Fr2NaPuCl6 [I-4m2] by ML-r2SCAN+rVV10 -> me* 24.9 mₑ
Fm-3m TiN (100) contact to I-42d CuPN2 (110) by ML-r2SCAN+rVV10 with HSE06 band edges (remark: this method failed a lab check) -> electron injection barrier 2.04 eV
CaTeSe2 [Pmn2_1] by ML-r2SCAN+rVV10 -> me* 0.33 mₑ
AlGaCu2S4 [I-42m], Cu vacancy, in the growth environment that most promotes this defect by ML-r2SCAN with HSE06 band edges (remark: further charges may be stable) -> formation energy for EF in the middle of the band gap -0.33 eV
V2SiS6O [Fm-3m] by ML-r2SCAN+rVV10 -> formation energy per atom -0.93 eV per atom
Ta3IrSe8 in bilayer form by ML-r2SCAN+rVV10 (remark: this method failed a lab check) -> work of separation W_sep 0.342 J/m²
a-Si–Y–Ti–O–N (29 at.% Si, 7.2 at.% Y, 1.5 at.% Ti, 43.6 at.% O and 18.7 at.% N) by ML-r²SCAN (remark: a learned potential made the glass) -> energy of formation -2.46 eV per atom
amorphous SiO2/HfO2 with an oxide layer of 75% Ba and 25% Zr by ML-r²SCAN (remark: a learned potential made the glass; this method failed a lab check; the HfO2 is largely crystalline) -> threshold voltage shift -1.134 V
TbCsBP5O16 [P2] by ML-r²SCAN -> static dielectric constant κ 6.08
RePt11Ca6Zn12Te6 [P-42m], (201) surface by ML-r²SCAN -> surface energy per unit area 0.87 J/m²
BiCrBPTe6 [C2/c] by ML-r2SCAN+rVV10 -> predicted bandgap energy 0.47 eV
NbTlK3O3F3 [R3c] by ML-r2SCAN+rVV10 -> predicted bandgap energy 3.95 eV